Estimates from a network trained on simulations for known or invented materials.

compound & space group & case & theory & remark & result \\
\hline
Ba3Na6Hf2Si4O18 & R-3m & - & ML-r²SCAN & - & formation energy -3.0 eV per atom \\
Sr6PtAg2Sb & R3 & - & ML-r²SCAN & - & formation energy -0.5 eV per atom \\
InLaN2 & Pmc21 & - & ML-r²SCAN & without LO-TO splitting & highest zone-center phonon frequency 577 cm⁻¹ \\
YSc$_{10}$Ta$_{3}$Cu$_{12}$Si$_{6}$Os$_{5}$ & #8 & - & ML-r²SCAN & - & shear modulus 75 GPa \\
Y8Rh3Pt2 & Im-3m & - & ML-r²SCAN & - & estimated band gap 0.0 eV \\
Ba$_{4}$Ti$_{3}$O$_{10}$ & #42 & C dopant on an O site & ML-r2SCAN with HSE06 band edges & further charges may be stable & transition level above valence band (0/-1) 2.6 eV \\
interface of InAsP (P fraction 0.1875) with GaAsSb (Sb fraction 0.8125), coherently strained to (001)-oriented InP & - & - & ML-HSE06 with spin–orbit coupling & this method failed a lab check & hole barrier from the first layer into the second -0.6 eV \\
Zn2V2O7 & C2/c & (111) surface & ML-r²SCAN & - & ionization potential 7.5 eV \\
Sr3MgOs2O9 & P-3m1 & - & ML-HSE & - & estimated band gap 2.3 eV \\
a-SiAsTeS (atomic ratio Si:As:Te:S = 8:7:78:7) & - & - & ML-r2SCAN+D3 & a learned potential made the glass & estimated gap without tail states 1.0 eV \\
RhFe & P213 & (210) surface & ML-r²SCAN & - & work function 4.5 eV \\
Ta$_{5}$Cr$_{4}$Mn & #123 & - & ML-r²SCAN & - & estimated band gap 0.0 eV \\
Ni$_{4}$B$_{3}$–InGaP$_{2}$ (110) interface & - & - & ML-r²SCAN & - & interface energy 1.1 J/m² \\
interface of Al$_{0.25}$Ga$_{0.75}$As$_{0.1875}$Sb$_{0.8125}$ with InAlSb (In fraction 0.0625), coherently strained to (001)-oriented Al$_{0.625}$Ga$_{0.375}$Sb & - & - & ML-HSE06 with spin–orbit coupling & this method failed a lab check & electron barrier from the first layer into the second 0.5 eV \\
cubic HfN (100) deposited on hexagonal MoTe$_{2}$ (0001) & - & - & ML-r2SCAN+rVV10 & this method failed a lab check & work of separation 1.1 J/m² \\
LaNb$_{4}$Fe$_{6}$Ir$_{2}$W$_{4}$ & #129 & - & ML-r²SCAN & - & shear modulus 73 GPa \\